Values estimated by a neural network (not simulated directly)

- RbAu2SnSeS3 (space group P1, No. 1): ML-r2SCAN+rVV10 vib. free energy (50 K) 26 meV per atom
- LiSr2Ge3 (space group Pnnm, No. 58): ML-DFT (r2SCAN) energy of the lowest plasmon mode 12 eV
- PtIrSb (space group F-43m, No. 216): ML-DFT (r2SCAN) predicted band gap including spin-orbit coupling 0.0 eV
- MgPtO4 (space group Cmmm, No. 65): ML-r2SCAN+U unscreened free-electron (Drude) plasma energy 1.1 eV
- La2BiZn3Co4 (space group P-4m2, No. 115): ML-DFT (r2SCAN) reflectivity at 450 nm 52 %
- Y2CoZnC (space group Pmmn, No. 59): ML-DFT (r2SCAN) stiffness coefficient c13 46 GPa
- Bi4O3Se3 (space group R3m, No. 160): ML-r2SCAN+D4 modulus of elasticity 64 GPa
- Li4La2Cr4Sn2O21 (space group P3): ML-DFT (r2SCAN) mass per unit volume 4.3 g cm⁻³
- Sr2Cu3MgSn4 (space group P-4m2): ML-DFT (r2SCAN) unscreened free-electron (Drude) plasma energy 4.8 eV
- Cs2Dy5Mg5Cu3Te15 (space group C2/m): ML-DFT (r2SCAN) vib. free energy (298 K) -58 meV per atom
- CsTbZnSe3 (space group Cmcm, No. 63), point defect Ce_Zn: ML-hybrid DFT (HSE06) (remark: further charges may be stable; 4f levels left out) trap depth Ec − Et (+/0) 0.5 eV
- C7H6BrN3O (space group P-1, No. 2): ML-r2SCAN+rVV10 predicted change in the smallest direct energy gap per unit volumetric strain 1.2 eV